# Machine-learning estimates for real and hypothetical materials (not first-principles results)

With ML-r²SCAN shifted to the HSE06 gap, we obtain for Co₂Sr₃Si₄O₁₄ (C2/c) an efficiency of an ideal solar cell 0.5 μm thick by direct absorption of 2.3 %.

Calculations on NaP₂O₅ (Pmmn) with ML-r²SCAN+U shifted to the HSE06 gap yield an efficiency of an ideal solar cell 0.5 μm thick by direct absorption of 0.4 %.

Calculations on BaAg2SnSe3S (P1) with ML-r²SCAN+rVV10 shifted to the HSE06 gap yield an efficiency of an ideal solar cell 0.5 μm thick by direct absorption of 8.7 %.

With ML-r²SCAN shifted to the HSE06 gap, we obtain for In₆Si₂PdI₆F₁₆ (P1̄) an efficiency of an ideal solar cell 0.5 μm thick by direct absorption of 15.1 %.